Estimates, from a fitted model

Columns: ML-estimated highest phonon frequency [cm⁻¹]; ML-estimated enthalpy of formation from the elements [eV/atom]; ML-estimated bulk modulus [GPa]; ML-estimated melting point [kelvin]; ML-estimated total thermal conductivity [W m⁻¹ K⁻¹]
cubic Rb2TeO6 [Fm-3m] 887 -1.04 26 870 1.24
MnAs2O2.1S4.9 725 -0.62 20 670 2.28
Se0.6I0.4Cl4 413 -0.35 10 350 0.71
GaSrGeH 1143 -0.48 50 980 4.12
GaBa3Sb3 184 -1.03 31 1300 0.86
TiFeBi0.53Sm0.47PbO6 728 -2.27 120 1400 1.54
SmSiAg 289 -0.63 90 1700 2.26
K4ScTaS6 454 -1.64 27 1300 1.00
chlorotrifluorosilane (SiClF3) 949 -2.86 9 260 1.98
CaIr0.72Rh0.28O3 683 -1.96 170 1600 3.23
Ti3Eu2Cs2O10 799 -3.22 90 1700 2.35
NbAg1.9Cu0.1P2S8 633 -0.51 26 960 0.78
CrSeCl 333 -1.04 23 1100 4.48
CoSnN2 724 0.02 170 1500 24.1
cubic Hf0.09Ti0.91H2 [Fm-3m] 1468 -0.48 130 1400 16.9
CdCr2Te4 242 -0.45 59 1300 2.19
Hf5Ni2.85Pd0.15 230 -0.42 140 1700 5.2
tetragonal CuSr2Si2O7 [P-42_1m] 1035 -2.95 100 1800 3.18
BaHo6Ge7Se24 304 -1.12 39 1200 0.82
LaLiPHO5 1900 -2.83 80 1300 2.24
Cd2K2GeC2O9 1389 -1.78 61 1100 1.55
BaTe2Pd6Se8 229 -0.55 69 1100 3.52
K2CaSi0.08C1.92O6 1435 -2.28 49 1200 1.85
Y4O3 433 -2.71 120 2200 12.7
BaHfGe3O9 925 -2.60 100 1800 2.30
Sr2Fe0.2425Cu0.7275Te0.89O6 [C2/m] 745 -2.21 130 1700 2.73
LiBa0.98Eu0.02H3 1059 -0.60 35 1000 3.29